Machine-learning estimates, not calculations

HfZrO$_{4}$ (HZO) (No. 7), boron–zinc defect pair (B$_\text{Zr}$–Zn$_\text{Hf}$), ordered alloy; ML-hybrid DFT (HSE06); binding energy (positive if they attract) (B_Zr(-1) + Zn_Hf(-2) → B_Zr–Zn_Hf(-3)): 0.2 eV
HfSiO4 (I41/amd), Y on Hf's site next to interstitial Ni; surrogate hybrid DFT (HSE06); binding energy (positive if they attract) (Y_Hf(-1) + Ni_i(+2) → Y_Hf–Ni_i(+1)): 1.01 eV
m-hafnium oxide, lanthanum–iron defect pair (La$_\text{Hf}$–Fe$_\text{i}$); ML-hybrid DFT (HSE06); binding energy (positive if they attract) (La_Hf(-1) + Fe_i(0) → La_Hf–Fe_i(-1)): 0.3 eV
tetragonal strontium titanate (No. 140), lanthanum–nickel defect pair (La$_\text{Sr}$–Ni$_\text{i}$); ML-hybrid DFT (HSE06); binding energy (positive if they attract) (La_Sr(+1) + Ni_i(0) → La_Sr–Ni_i(+1)): -0.03 eV
BN (F-43m), P on B's site next to interstitial Cu; surrogate hybrid DFT (HSE06); binding energy (positive if they attract) (P_B(0) + Cu_i(+1) → P_B–Cu_i(+1)): 2.32 eV
wurtzite BeO (P63mc), Ca on Be's site next to F on O's site; surrogate hybrid DFT (HSE06); binding energy (positive if they attract) (Fermi level at the valence band's top): 0.24 eV
rutile tin dioxide, pair made of interstitial chromium and interstitial vanadium; ML-predicted hybrid DFT (HSE06); binding energy (positive if they attract) (Cr_i(0) + vanadium_i(0) → Cr_i–vanadium_i(0)): 1.28 eV
β-gallium oxide, copper–manganese defect pair (Cu$_\text{Ga}$–Mn$_\text{Ga}$); surrogate hybrid DFT (HSE06); binding energy (positive if they attract) (Cu_Ga(0) + Mn_Ga(0) → Cu_Ga–Mn_Ga(0)): 0.7 eV
wurtzite AlN (P63mc), As on N's site next to Se on N's site; ML-estimated hybrid DFT (HSE06); binding energy (positive if they attract) (As_N(+2) + Se_N(+1) → As_N–Se_N(+3)): -0.4 eV
molybdenite (molybdenum disulfide) (No. 194), beryllium–selenium defect pair (Be$_\text{Mo}$–Se$_\text{S}$); ML-estimated hybrid DFT (HSE06); binding energy (positive if they attract) (between neutral defects): 0.29 eV
3C-silicon carbide (No. 216), potassium–nitrogen defect pair (K$_\text{i}$–N$_\text{i}$); ML-hybrid DFT (HSE06); binding energy (positive if they attract) (Fermi level at the conduction band's bottom): 1.36 eV
zinc-blende indium phosphide (No. 216), fluorine–hydrogen defect pair (F$_\text{P}$–H$_\text{i}$); ML-hybrid DFT (HSE06); binding energy (positive if they attract) (Fermi level at the valence band's top): 0.13 eV